Machine-learning estimates, not calculations

Task: estimate the ML-estimated r2SCAN result for vacancy-assisted diffusion of substitutional manganese on carbon sites in rock-salt tantalum monocarbide.
Answer: migration barrier 4.24 eV

Q: What does estimated HSE06 give for B on W's site next to Nb on W's site in 2H-WSe2 (P63/mmc)?
A: The complex binding energy for neutral defects (positive means attraction) is 0.38 eV.